# Properties predicted by machine learning (not calculations)

## KNbO3/SrHfO3 on PbZr0.25Ti0.75O3(001)
an ML model of a dielectric-dependent hybrid + spin-orbit coupling results
remark: this method failed a lab check
conduction-band edge of SrHfO₃ above that of KNbO₃: 3.1 eV

## a-GeAsSbSe (atomic ratio Ge:As:Sb:Se = 20:9:18:53)
an ML model of a learned potential results
density (d): 4.7 g/cm3

## GeTaTe6 [C2/m], (40-1) surface
ML-r2SCAN+D4 results
electron work function: 4.6 eV

## orthorhombic TiSi (001)/cubic Ni₃Si (111)
ML-r2SCAN+rVV10 results
remark: this method failed a lab check
separation work: 3.6 J m-2

## Rb₃AsSe₃ [P2₁3, No. 198], at 300 K
ML-r2SCAN+rVV10 results
lattice thermal conductivity without isotope scattering: 0.30 W/mK

## BaO-terminated BaSnO₃ (001)–Bi (0001) interface
ML-r2SCAN+rVV10 with HSE06 band edges results
electron injection barrier: 0.4 eV

## orthorhombic CoB (001)/hexagonal BN (0001)
ML-r2SCAN+rVV10 results
remark: this method failed a lab check
separation work: 0.5 J m-2

## Re(0001) on BaO-ended BaSnO3(001) (cubic perovskite structure)
ML-r2SCAN+rVV10 results
remark: this method failed a lab check
ideal work of separation (W_sep): 0.8 J m-2

## P63/m AcCl3(10-10) on P-3m1 CaMg2Bi2(0001)
ML-r2SCAN+rVV10 with HSE06 band edges results
valence-band edge of AcCl₃ above that of CaMg₂Bi₂: -5.2 eV

## AlMgLa₁₄ [P4/mmm, No. 123]
ML-DFT (r2SCAN) results
estimated Eg: 0.0 eV

## rhombohedral Cs₂O (0001)/rhombohedral Bi₂Te₂S (0001) heterointerface
ML-r2SCAN+rVV10 with HSE06 band edges results
valence-band edge of Cs₂O above that of Bi₂Te₂S: 0.7 eV

## YV4Ga3Ir2N6 [P-3m1]
ML-DFT (r2SCAN) results
shear modulus μ: 122 GPa